Machine-learning estimates, not calculations

MgSiN2(100) with a Ca(111) overlayer
functional: ML-r2SCAN+rVV10
remark: this method failed its lab check
reversible work per unit area to separate the interface into two free surfaces: 1.98 J m-2

LaH2(111)/SrZnF4(112) junction
functional: ML-r2SCAN+rVV10
remark: this method failed a lab check: work of separation
work per unit area to separate the interface into two free surfaces: 1.3 J m-2

Pm-3m NdZn(100) on R-3m NaYS2(10-14)
functional: ML-r2SCAN+rVV10
remark: this method failed a lab check: work of separation
work per unit area to separate the interface into two free surfaces: 1.05 J m-2

Ni3S2(10-11)/Ca2ZnN2(001) junction
functional: ML-r2SCAN+rVV10
remark: this method failed a lab check: work of separation
work per unit area to separate the interface into two free surfaces: 0.99 J m-2